However they are worded, all statements below give machine-learned estimates of the named method's results, not calculations or measurements. Some random noise has been added.

At the estimated HSE06 level, the binding energy (cost of moving the two defects far apart, all species neutral) for the 1NN complex of the As_Ce substitutional defect with Cr substituting for Ce in CeO2 is about 1.2 eV.
In the case of rutile GeO2 containing the N_O substitutional defect and the Si-on-Ge substitution as nearest neighbours, the complex binding energy (sum of the two neutral formation energies minus that of the neutral pair) from estimated HSE06 is -0.1 eV.
For a system consisting of As occupying one Se site in the first coordination shell of a single P atom replacing Se in zinc-blende ZnSe (remark: all defects neutral), the estimated HSE06 pair binding energy is 0.5 eV.
[estimated HSE06] The pair stabilization energy (energy saved by combining two neutral defects into a neutral complex) for one Hf atom in place of a host Zn atom directly beside S substituting for O in InGaZnO4 (P2/m) is about -0.94 eV.
As for a defect pair in wurtzite GaN with one Fe atom in an interstitial position next to a single Zr atom replacing Ga (remark: all defects neutral), the pair binding energy with estimated HSE06 comes out at 0.91 eV.
The pair stabilization energy (energy saved by combining two neutral defects into a neutral complex) for the 1NN complex of Cd on the Sn sublattice with the Ni_Sn substitutional defect in rutile SnO2, according to estimated HSE06, is 0.6 eV.
The binding energy (energy released when two neutral defects form a neutral pair) obtained with estimated HSE06 for a vacancy on the W sublattice adjacent to Bi occupying one Se site in monolayer WSe2 is about 1.2 eV.
Applied to one Li atom in place of a host Ti atom next to the V_O defect in tetragonal SrTiO3, estimated HSE06 gives the defect-pair binding energy (all species neutral, positive for attraction) as 5.25 eV.
When Pd on the Al sublattice next to P substituting for O in θ-Al2O3 is treated with estimated HSE06, the pair binding strength (energy by which the neutral pair lies below its separate neutral constituents) is 1.12 eV.
The estimated HSE06 result for the defect-defect binding energy of an interstitial W atom with an interstitial S atom as its nearest neighbour in HfSiO4 (I41/amd) (remark: all defects neutral) is 5.6 eV.
With the estimated HSE06 functional, the neutral binding energy (referenced to the two isolated neutral defects, positive if pairing is favoured) for the nearest-neighbour configuration of C substituting for O and a single Nb interstitial in bixbyite Y2O3 works out to about 6.4 eV.
The estimated HSE06 prediction for the defect-defect binding energy of a complex of substitutional Re on the In site and an extra S atom between lattice sites at nearest-neighbour separation in bixbyite In2O3 (remark: all defects neutral) is 1.33 eV.
In the case of the first-neighbour pair formed by S at an interstitial site and the vanadium interstitial in zinc-blende GaP (remark: all defects neutral), the defect-defect binding energy from estimated HSE06 is 1.56 eV.
With the estimated HSE06 functional, the binding energy (drop in energy from two distant neutral defects to one neutral pair) for an extra Hf atom between lattice sites in the first coordination shell of Si at a site normally held by Zn in zinc-blende ZnSe works out to 1.8 eV.
This section concerns a pair of adjacent defects in ZnO comprising the Co interstitial and one Ga atom in place of a host Zn atom, whose neutral-pair binding energy (positive when the pair is more stable than its separate neutral parts) in estimated HSE06 is 0.41 eV.
With estimated HSE06, the neutral-pair binding energy for Hf at an interstitial site and interstitial F in adjacent positions in the zinc-blende BAs lattice is 1.71 eV.
For reference, the estimated HSE06 neutral-pair binding energy for fluorite CaF2 containing the vanadium-on-Ca substitution and Br at a site normally held by F as nearest neighbours is 0.87 eV.
